According to ML-HSE06, ScV2B6 [P6/mmm] has an estimated VBM–CBM gap of 0.00 eV.